Y₄NiGe₈(100) surface [Pmm2] | ML-DFT-r2SCAN | adsorption energy of H2O by r2SCAN -0.99 eV